# Learned estimates of DFT results for real and hypothetical materials (not calculations)

silicon(111) with a V2Ga5 overlayer, with interfacial Ag / ML-r2SCAN with HSE06 band edges (remark: this method failed a lab check) / φBp: 0.6 eV
NdO (space group P63/m) / ML-r2SCAN+rVV10 / reflectivity at 633 nm: 42 %
tetragonal AlGa2Ni4SbS10 (space group P4122, tetragonal), temperature: 300 K / ML-r2SCAN+rVV10 / thermal diffusivity α (lattice only): 2.0 mm²/s
monoclinic Li4LaS4 (space group C2/m, monoclinic) / ML-r2SCAN shifted to the HSE06 gap / direct absorption onset at α = 10 μm⁻¹: 3.3 eV
orthorhombic ZnIrSbSeS (space group Pca21, orthorhombic) / ML-r2SCAN+rVV10 / energy offset ΔE to the next same-spin valence band: 0.02 eV
orthorhombic Zr4PtZn (space group Cmmm, orthorhombic) / ML-r2SCAN / absorptance averaged over the solar spectrum in the opaque limit: 39 %
tetragonal NbZnGa2 (space group P4/mmm, tetragonal) / ML-r2SCAN+rVV10 / unscreened free-electron (Drude) plasma energy: 6.1 eV
monoclinic C3H10N2O3 (space group P21/c, monoclinic) / ML-r2SCAN + spin-orbit coupling / spin-orbit-induced spin splitting in the conduction band: 0 meV
tetragonal ordered Sr0.5Ca2.5Zn2 (space group P4/mmm, tetragonal) / ML-r2SCAN / absorptance averaged over the solar spectrum in the opaque limit: 30 %
orthorhombic Ga5As3Te3 (space group Pmm2, orthorhombic) / ML-r2SCAN / elastic modulus: 77 GPa
trigonal Sm2O2Te (space group P-3m1, trigonal), temperature: 300 K / ML-r2SCAN / median lifetime of the phonons responsible for heat conduction: 17 ps
Zr3Rh4As4 (space group Immm) / ML-r2SCAN / root mean square (RMS) electron velocity on the Fermi surface: 2.8 ×10⁵ m/s
BaCa3Ga2 (space group Cmmm) / ML-r2SCAN / C66: 14 GPa
Au3Be (space group Pmmn) / ML-r2SCAN / DOS at the Fermi level: 0.25 per eV per atom
orthorhombic Sc2CuO (space group Amm2, orthorhombic) / ML-r2SCAN / DOS at the Fermi level: 0.51 per eV per atom
orthorhombic SrSe2F (space group C2221, orthorhombic), temperature: 300 K / ML-r2SCAN+rVV10 / lattice thermal conductivity κL: 1.1 W m⁻¹ K⁻¹
trigonal Mg3Ga9C2P (space group P-3m1, trigonal) / ML-r2SCAN / interband contribution to ε2 at 0.5 eV: 51
trigonal CuPtF6 (space group P-31c, trigonal), temperature: 300 K / ML-r2SCAN+U / constant-volume volumetric heat capacity ρc_v: 2.8 MJ/(m³ K)
tetragonal ZrRhPd2 (space group I4/mmm, tetragonal) / ML-r2SCAN / absorptance averaged over the solar spectrum in the opaque limit: 45 %
trigonal Ca12UAl4Ag6 (space group P-3m1, trigonal) / ML-r2SCAN / ρ0 × λ: 49 ×10⁻¹⁶ Ω m²
monoclinic CaNb2Tl2F14 (space group Cm, monoclinic) / ML-r2SCAN / vibrational free energy at 1000 K: -353 meV atom⁻¹
HfTi2Pd4P4 (space group Pm) / ML-r2SCAN / resistivity–mean free path product along the worst axis: 174 ×10⁻¹⁶ Ω m²
cubic S4BC3 (space group Pm-3m, cubic) / ML-r2SCAN / average volume per atom: 18 A^3/atom
cubic MgTa9V4RuRh (space group F-43m, cubic) / ML-r2SCAN / C12: 139 GPa